# Learned estimates of DFT results

* amorphous Al71Hf20Si9 oxynitride with 50% N: ML-r2SCAN+rVV10 (remark: a learned potential made the glass) energy of formation -2.30 eV per atom
* Zr5Bi8Se7 in Pmma, neutral Zr vacancy, Zr-rich: ML-r²SCAN formation enthalpy 2.65 eV
* GeTa2S4(210) slab in Fd-3m: ML-r²SCAN surface energy γ 0.35 J/m²
* amorphous Mo57Sb43: ML-r²SCAN (remark: a learned potential made the glass; the modulus is about 15% above a fully relaxed glass's) Young modulus 81 GPa
* amorphous Al24.5Si12.7Hf5.1O28.9N28.9: ML-r2SCAN with HSE06's shift (remark: a learned potential made the glass; this method failed a lab check) predicted Tauc gap 4.31 eV
* Ti4CP3 in P-1: ML-r²SCAN bulk modulus B0 161 GPa
* Nb2Ag3P4Ru3O24 in P63/mmc: ML-r²SCAN bulk modulus B0 105 GPa
* 2L-YOCl: ML-r2SCAN+rVV10 (remark: this method failed a lab check) W_sep 0.266 J/m²
* RbVMo2O8 in Pnma: ML-r2SCAN+U effective mass of a hole (m*h) 9.6 m_0
* Cu4FeGe2S7 in C2, (100) surface, from the bulk band edges: ML-HSE06 E_vac − E_VBM 5.99 eV
* 3C-SiC(110) with a rhodium monotelluride overlayer: ML-r2SCAN with HSE06 band edges (remark: this method failed a lab check) electron injection barrier 0.59 eV
* SrNdAgSeS2 in Cmcm, (010) surface, from the bulk band edges: ML-HSE06 (remark: 4f levels left out) E_vac − E_VBM 4.01 eV
* orthorhombic zinc silicon nitride (010) on an olivine-type beryllium aluminate (010) substrate: ML-r2SCAN+rVV10 (remark: this method failed a lab check) ideal work of separation 2.25 J/m²
* amorphous Fe49B47Ta4: ML-r²SCAN (remark: a learned potential made the glass) energy of formation -0.04 eV per atom
* Sc2Co17 in R-3m: ML-r²SCAN E_f -0.07 eV per atom
* Sr2CaSn5(111) slab in Cmcm: ML-r²SCAN surface energy γ 0.49 J/m²
* Ca8HfGe7O24 in I4mm: ML-r²SCAN E_f -2.63 eV per atom
* Na2Al2Sn5N2O8 in P21/c: ML-r2SCAN+rVV10 electron band mass 0.67 m_0
* Fe2MnSn in I4mm, Fe and Sn on each other's sites, charge: 0: ML-r²SCAN defect formation energy E_form of a closely spaced antisite pair 1.04 eV
* Rb4CaMgH8 in P-421m: ML-r²SCAN electron band mass 0.71 m_0
* P63/mmc Ti3AlC2(0001) on R-3m RbLaSe2(10-11): ML-r2SCAN+rVV10 with HSE06 band edges (remark: this method failed a lab check) electron injection barrier 0.43 eV
* amorphous Co-Ti-Ta-Cu (21 at.% Ti, 17 at.% Ta and 9 at.% Cu, balance Co): ML-r²SCAN (remark: a learned potential made the glass) energy of formation -0.03 eV per atom
* SeOF2 in P21: ML-r2SCAN+rVV10 E_f -1.53 eV per atom
* orthorhombic dinickel silicide (100) on a cubic magnesium stannide (110) substrate: ML-r2SCAN+rVV10 (remark: this method failed a lab check) ideal work of separation 2.39 J/m²
* lead(111) on top of Al-ended titanium aluminum carbide 312 (0001): ML-r2SCAN+rVV10 (remark: this method failed a lab check) ideal work of separation 1.28 J/m²
* amorphous Si44Al44Bi12 oxynitride with 15% N: ML-r2SCAN with HSE06's shift (remark: a learned potential made the glass; this method failed a lab check) predicted Tauc gap 4.44 eV
* ZnHf2VO6 in C2/c: ML-r2SCAN+U effective mass of a hole (m*h) 19.8 m_0
* NaNbO3 in Pcca: ML-r²SCAN electron band mass 1.51 m_0
* Ca2Zr19RuO9 in P21/c: ML-r²SCAN predicted VBM–CBM gap 0.00 eV
* Pt5Co in R-3m: ML-PBEsol predicted VBM–CBM gap 0.00 eV
* bismuth scandate/Ba0.5Pb0.5Hf0.75Sn0.25O3 interface (substrate: K0.5Na0.5Ta0.25Nb0.75O3(001)): an ML model of a dielectric-dependent hybrid+SOC (remark: this method failed a lab check) valence band step from the second layer to the first layer 0.48 eV
* MnFeSn in P-3m1: ML-r²SCAN plasma energy ħω_p 3.91 eV